Surrogate-model predictions

ML-estimated r²SCAN run on cuprous oxide (Cu₂O) (Pn3̄m), Coᵢ migration, cuprite, triply positive finished: migration barrier = 0.9 eV